# Output of a DFT surrogate (not simulated directly)

Q: What does ML-PBEsol give for ReTa4C4 in I4/m?
A: The predicted energy gap is 0.0 eV.

Task: estimate the ML-r2SCAN result for a (2-1-13) slab of SiC2N4 in R-3.
Answer: surface formation energy 0.9 J m⁻²

Task: estimate the ML-r2SCAN result for a-Fe–Co–B–P (59 at.% Fe, 14 at.% Co, 7 at.% B and 20 at.% P) (remark: a learned potential made the glass; the modulus is about 15% above a fully relaxed glass's).
Answer: elastic modulus (E) 155 GPa

Task: estimate the ML-r2SCAN+rVV10 result for tetragonal KGa3(112) on a monoclinic SrSiO3(11-1) substrate (remark: this method failed a lab check).
Answer: interfacial work of separation 0.7 J m⁻²

Q: What does ML-r2SCAN give for the (011) surface of ErHfTa2N4 in Pmma?
A: The work function Φ is 3.2 eV.

Task: estimate the ML-r2SCAN result for Ru3MnY2 in R-3m.
Answer: bulk modulus 141 GPa

Q: What does ML-HSE06 give for a (001) slab of Zn2SiSe4 in I-42m (from the bulk band edges)?
A: The ionization energy is 6.2 eV.

Task: estimate the ML-r2SCAN+D3 result for non-crystalline Ge–Sb–Te (34 at.% Ge, 6 at.% Sb and 60 at.% Te) (remark: a learned potential made the glass).
Answer: form. energy 0.0 eV per atom

Q: What does ML-HSE06 give for ScCrOF3 in Aea2?
A: The predicted energy gap is 3.8 eV.

Q: What does ML-r2SCAN+rVV10 give for the neutral C vacancy (V_C) in C22H24Br4NiO8 in P-1 (C-rich conditions)?
A: The defect formation energy is 0.3 eV.

Task: estimate the ML-r2SCAN result for Ba2Cu2ZrSe5 in C2/m.
Answer: hole effective mass mp* 0.7 m₀

Task: estimate the ML-r2SCAN+U result for CoLaCaO4 in I4mm (at T = 300 K).
Answer: κ_lat without phonon-isotope scattering 7 W/(m·K)